Rough figures, taken from calculations and perturbed at random.

With the approximate r²SCAN functional, the activation energy for diffusion for Pd migration by the vacancy mechanism in W (Im-3m, bcc, on W's site, paired with a vacancy of W) works out to 5.16 eV.
Approximate PBE0 puts the binding energy for (H(i)–N(i)) (q = 0) formed from H(i) (q = +1) + N(i) (q = -1) (energy cost of separating the pair) for N in an interstitial position adjacent to H in an interstitial position in m-HfO2 (remark: H_i–N_i can rearrange into a lower defect; N_i can rearrange into a lower defect) at about 0.56 eV.
In the approximate HSE06 (VASP, unrelaxed, k points: 2) description of silicon contacted by amorphous Ti0.50Si0.50 (sample 14) with As in place of Si at site 1 of plane 4 (4 neighboring Si atoms), the ΦBn shift is about -0.56 eV.
The approximate r²SCAN (VASP, relaxed, force limit: 0.01) value of the dopant segregation energy referenced to the bulk for substitutional Ga on Ge site 3 of plane 4, with 2 Ge and 2 Si nearest neighbors, in sample 1 of an amorphous Ti0.50(Si,Ge)0.50 contact to Si0.5Ge0.5 is about -0.26 eV.
The binding energy for (O(N)–Vac(B)) (q = 0) formed from O(N) (q = +1) + Vac(B) (q = -1) (energy cost of separating the pair) that approximate HSE assigns to O on N's site next to a vacancy of B in h-BN (P63/mmc) (remark: v_B can rearrange into a lower defect) is about 3.05 eV.
With approximate HSE, the metastable (-1/0) charge transition level below the CBM for Bi on Ge's site next to interstitial O in diamond-cubic Ge (Fd-3m) (remark: the host may rearrange around Bi_Ge–O_i(-1)) is about 0.09 eV.
The predicted segregation energy from bulk GaN for an interstitial chlorine atom at the interface of Al0.25Ga0.75N grown on (0001)-oriented GaN (areal density 2.85 × 10¹⁴ cm⁻²) (remark: a nearly equal site gives another shift), using approximate r²SCAN, is -0.1 eV.
Approximate PBE0 binding energy for (S(O)–F(i)) (q = -1) formed from S(O) (q = 0) + F(i) (q = -1) (energy cost of separating the pair) for S on O's site next to interstitial F in α-quartz SiO2 (P3221) (remark: F_i can rearrange into a lower defect): about 0.6 eV.
The value we adopt for the approximate r²SCAN upper limit of the migration energy within the (1 0 0) plane of Mo(i) migration in Ga2O3 (C2/m, β-phase, 2+ charge state, unpaired electrons: 2) (remark: In r2SCAN a form with the displaced host atom further from the guest, or the host further rearranged, lies up to 0.3 eV below the lowest compact form) is 1.66 eV.
Using approximate HSE06 + SOC, we find that the CBO (In0.8125Al0.1875As − InAs0.6875Sb0.3125) for the interface of InSb0.3125As0.6875 with Al0.1875In0.8125As, (001) orientation, at the in-plane lattice constant of GaSb (remark: a layer has next to no gap) is 0.09 eV.
The predicted hole Schottky barrier for Fm-3m LaSe(100) on Pm-3m CsPbBr3(100) (remark: this method failed a lab check: a barrier's change between two metals on one substrate), using approximate r²SCAN+rVV10 with HSE06 band edges, is about 2.40 eV.
Using approximate HSE, we find that the (0/+1) charge transition level above the VBM for C replacing Si adjacent to B replacing Si in alpha-quartz SiO2 (P3_221) (remark: the host may rearrange around B_Si–C_Si(+1)) is about 0.66 eV.
